These calculated values have been blurred a little, so none is exact.

Our approximate HSE estimate of the binding energy (positive if they attract) (Fermi level at the valence band's top) for the lithium–nitrogen complex (LiZn–NSe) in zinc selenide (ZnSe) (remark: the host may rearrange around Li_Zn–N_Se(+1)) is 0.9 eV.
The value we adopt for the approximate HSE metastable transition level below conduction band (-1/-2) of the carbon–scandium complex (CO–ScHf) in monoclinic HZO (HfZrO₄) (Pc, No. 7, alloy with ordered site occupancy) is 2.10 eV.
Our approximate r²SCAN estimate of the transition level above valence band (+1/-1) for the hydrogen interstitial (Hᵢ) in gallium arsenide (GaAs) is 0.7 eV.
For the interface of YScO₃ with Ba₀.₅Sr₀.₅Sn₀.₂₅Ti₀.₇₅O₃, pseudomorphic on Ba₀.₅Sr₀.₅Sn₀.₂₅Ti₀.₇₅O₃(001) (remark: this method failed a lab check: barrier for electrons), the approximate dielectric-dependent hybrid + SOC electron barrier from the first layer into the second is -3.1 eV.
Going by approximate r²SCAN, the lowest energy found relative to the nearest pair (charge -1, 6.13 Å apart) for the gallium–tellurium complex (GaSb–TeSb) in gallium antimonide (GaSb) should be 0.2 eV.
Approximate r²SCAN predicts the segregation energy (from the interior of Ge) for S substituting for Ge or Si at the Ge/Si(001) heterointerface (incorporated dose: 0.84x10^14 at/cm2) to be -0.1 eV.
Next is calcium hopping between interstitial positions in zinc oxide (ZnO) (+2 charge state) (remark: In r2SCAN a form with the displaced host atom further from the guest, or the host further rearranged, lies up to 0.3 eV below the lowest compact form), where approximate HSE puts the migration barrier (within the (0 0 1) plane) at about 0.64 eV.
Approximate HSE | Zn on Ga's site next to a vacancy of As in zinc-blende GaAs (F-43m) (remark: the host may rearrange around Zn_Ga–v_As(-2)) | transition level below conduction band (0/-2) | 0.5 eV
For the aluminum–fluorine complex (AlZr–FO) in monoclinic zirconium dioxide, the approximate r²SCAN lowest energy found relative to the nearest pair (charge 0, 3.61 Å apart) is 0.5 eV.
The approximate r2SCAN+rVV10 with HSE06 band edges data give the electron barrier from the lower sheet into the upper for a vertical PdS₂/MoSe₂ heterostructure of monolayers as -0.20 eV.
If you need the segregation energy (from the interior of Si) for substitutional Te on Ge or Si sites at the Si₀.₅Ge₀.₅/Si(110) interface (incorporated dose: 1.19x10^14 at/cm2) (remark: the alloy is an ordered stand-in), approximate HSE gives about -0.06 eV.
